These calculated values have been blurred a little, so none is exact

[approximate HSE06] HfZrO4 (space group Pc), 1NN complex of the O vacancy with a single Sr atom replacing Hf, an ordered alloy: defect-pair binding energy for Sr_Hf(-2) + v_O(+1) → Sr_Hf–v_O(-1) = 1.43 eV
[approximate HSE06] bixbyite Y2O3, nearest-neighbor pair of germanium in place of one yttrium atom and germanium substituting for yttrium: pair binding energy at total charge 0 = 1.11 eV
[approximate HSE06] wurtzite AlN (space group P63mc), first-neighbour pair formed by Ge on the Al sublattice and the Ge-on-Al substitution: neutral binding energy = 1.79 eV
[approximate HSE06] rutile GeO2 (space group P42/mnm), Si occupying one Ge site paired with the Si_Ge substitutional defect at nearest-neighbour distance: binding energy for E_F pinned at mid-gap = -0.18 eV